# A fitted model's guesses for possibly hypothetical materials (not simulated directly)

compound & symmetry & case & theory & remark & result \\
\hline
BiNb2O6 & R3 & O_i migration, path: the easiest & ML-r2SCAN on a learned potential's paths & - & migration barrier 0.9 eV \\
Y2PdSe & Cmcm & - & ML-DFT-r2SCAN & - & plasma frequency 3.3 eV \\
Zr2Cu on a GaAs(110) substrate & - & - & ML-DFT-r2SCAN & - & interface energy -0.8 J/m² \\
Ca2MgZn3F12(231) surface & P1 & from the bulk band edges & ML-DFT-HSE06 & - & ionization energy 9.5 eV \\
CaZn2As2(0001) surface & P-3m1 & from the bulk band edges & ML-DFT-HSE06 & - & ionization energy 4.7 eV \\
BaSr6Ca2P6 & P2_1/c & temp. 300 K & ML-DFT-r2SCAN & - & isotopically pure lattice thermal conductivity 1.2 W/(m K) \\
amorphous Al44B35Ni21 oxide & - & - & ML-DFT-r2SCAN & a learned potential made the glass & static dielectric constant 7.1 \\
Nd2O2(O2) & C2/m & - & ML-DFT-r2SCAN & - & formation energy -3.1 eV per atom \\
Zr5Sn2Si2 & Cmce & - & ML-DFT-r2SCAN & - & predicted band gap 0.0 eV \\
Na4CrNbO6(10-1) surface & C2 & - & ML-r2SCAN+U & - & ionization energy 3.7 eV \\
LaCOsSi2 & I-4m2 & - & ML-r2SCAN, quasi-harmonic to first order & - & mean linear thermal expansion at 300 K by r2SCAN 7 10⁻⁶/K \\
CdHfO3(10-14) surface & R-3 & from the bulk band edges & ML-DFT-r2SCAN & - & ionization energy 7.3 eV \\